compound & space group & theory & mean electron effective mass [m_e] \\
\hline
monoclinic CaRhF5 & P21/c & ML-DFT (r2SCAN) & 3.4 \\
NaBeCl3 & P-1 & ML-r²SCAN+rVV10 & 0.44 \\